Calculated results with some random noise added

Compound  Symmetry  Case  Method  Remark  Result
bulk hexagonal BN  -  complex of C replacing a B atom and a B vacancy  approximate HSE06  v_B can rearrange into a lower defect  fixed-charge binding energy (q = -1) 2.38 eV
alpha-quartz SiO2  -  Hf on the Si site next to a F atom at an interstitial site  approximate HSE06  the host may rearrange around Hf_Si–F_i(0); Hf_Si–F_i can rearrange into a lower defect; F_i can rearrange into a lower defect  binding energy for all-neutral constituents 0.62 eV
theta-Al2O3  -  substitutional F on the O site immediately neighbouring F occupying one O site  approximate HSE06  -  binding energy (positive if they attract) (F_O(-1) + F_O(+1) → F_O–F_O(0)) 0.55 eV
HfZrO4  Pc  Sr on Hf's site next to W on Hf's site, an ordered alloy  approximate HSE06  some electrons of Sr_Hf–W_Hf(-5) may be the host's own; Sr_Hf–W_Hf(-5) may not be converged; some electrons of W_Hf(-3) may be the host's own  energy released by the reaction Sr_Hf(-2) + W_Hf(-3) → Sr_Hf–W_Hf(-5) -0.41 eV
monoclinic HfO2  -  Nb_Hf substitutional defect and a vacancy on the O sublattice side by side  approximate HSE06  -  pair binding energy at total charge -1 0.39 eV
wurtzite GaN  -  first-neighbour pair formed by N at an interstitial site and P at a site normally held by N  approximate HSE06  P_N–N_i(+5) has rearranged away from the named sites; P_N–N_i(+5) may not be converged; the host may rearrange around P_N–N_i(+5)  binding energy (attraction positive) for P_N(+1) + N_i(+3) + h⁺ → P_N–N_i(+5) 3.43 eV
cubic CdTe  -  Cl_Te-In_Cd pair  approximate HSE06  -  energy released by the reaction Cl_Te(+1) + In_Cd(+1) + 2 e⁻ → Cl_Te–In_Cd(0) 0.46 eV
wurtzite BeO  P63mc  boron substituting for beryllium paired with a V_O vacancy  approximate HSE06  B_Be–v_O(-3) can rearrange into a lower defect; B_Be–v_O can rearrange into a lower defect  association energy for B_Be(-3) + v_O(0) → B_Be–v_O(-3) 2.37 eV